| formula | symmetry | functional | atomisation energy per atom [eV atom⁻¹] |
|---|---|---|---|
| Ba2Li12In2IN7 | R-3m | ML-r2SCAN+rVV10 | 3.28 |
| Pd3Ga2 | Cmcm | ML-r²SCAN | 4.22 |
| gadolinium gold fluoride GdAuF₆ | Pna2₁ | ML-r²SCAN | 4.37 |
| Sr₂Sn₂NiGeNb₂O₁₂ | Cc | ML-r²SCAN | 5.65 |
| RhLi₄H₄F | Amm2 | ML-r²SCAN | 3.08 |
| bismuth vanadium sulfide BiVS₂ | P6₃/mmc | ML-r²SCAN | 4.07 |
| Y₉MgGe₂Pd | R3m | ML-r²SCAN | 4.37 |
| actinium gadolinium nickel oxide Ac₂Gd₄NiO₁₂ | P1̄ | ML-r²SCAN | 6.35 |